ML-r²SCAN gives intermetallic Ti$_2$Pd$_2$In (space group P4$_2$/mnm) a lightness (L*) of 81.2.